1. Rb$_{2}$CaUSe$_{4}$ (rubidium calcium uranium selenide) [P2/m, no. 10], evaluated at temperature T = 300 K: ML-r2SCAN+rVV10 isotopically pure lattice thermal conductivity 2.33 W m-1 K-1
2. interface between AlOs and a-ZrO$_{2}$: ML-DFT (r2SCAN) (remark: a learned potential made the glass; this method failed a lab check) gate electrode EWF 3.88 eV
3. K$_{2}$LiThBi$_{2}$ intermetallic [Ibam, no. 72]: ML-r2SCAN+rVV10 m$_{e}$* 1.01 m₀
4. V2GaSn [P4/nmm], (101) surface: ML-DFT (r2SCAN) surface energy 1.24 J/m²
5. Sb$_{0.47}$Se$_{0.37}$Te$_{0.16}$ glass: ML-r2SCAN+rVV10 (remark: a learned potential made the glass) density ρ 5.54 g/cc
6. Ca5SnBr12 [C2/m]: ML-r2SCAN+rVV10 hole effective mass m$_{h}$* 4.1 m₀
7. cubic CuCl(110) on a tetragonal HgCdTe$_{2}$(100) [zincblende (110)] substrate: ML-r2SCAN+rVV10 (remark: this method failed a lab check) W$_{sep}$ 0.30 J/m²
8. Hf$_{0.93}$B$_{0.07}$O$_{x}$ glass: ML-r2SCAN with HSE06's shift (remark: a learned potential made the glass; this method failed a lab check) estimated Tauc-plot optical bandgap 5.49 eV
9. Sr$_{8}$P$_{5}$I [I-4, no. 82]: ML-DFT (r2SCAN) r2SCAN-calculated ε$_{inf}$ 6.81
10. rhombohedral Bi(0001)/tetragonal AgIn$_{5}$Se$_{8}$(001) Schottky contact: ML-r2SCAN+rVV10 with HSE06 band edges (remark: this method failed a lab check) barrier height Φ$_{Bn}$ -0.20 eV
11. Hf3Mn2Pd [I-43m]: ML-DFT (r2SCAN) direction-averaged coefficient of linear thermal expansion (CLTE) at 300 K 8.5 ×10⁻⁶ K⁻¹
12. interface between Ru$_{3}$Ni and a-ZrO$_{2}$, with 4.5 O/nm² at the interface: ML-DFT (r2SCAN) (remark: a learned potential made the glass) unrelaxed W$_{ad}$ 2.28 J/m²
13. interface between BaMo and a-Al$_{2}$O$_{3}$: ML-DFT (r2SCAN) (remark: a learned potential made the glass; this method failed a lab check) gate electrode EWF 3.28 eV
14. Ta$_{0.53}$Sr$_{0.47}$O$_{x}$ glass: ML-r2SCAN+rVV10 (remark: a learned potential made the glass) density ρ 6.45 g/cc
15. L10 PtCd(101)/rhombohedral InF$_{3}$(0001) Schottky contact: ML-r2SCAN+rVV10 with HSE06 band edges (remark: this method failed a lab check) barrier height Φ$_{Bn}$ 1.30 eV
16. AgNbO3 [Pm-3m]: ML-hybrid DFT (HSE06) clamped-ion dielectric permittivity ε(∞) 6.08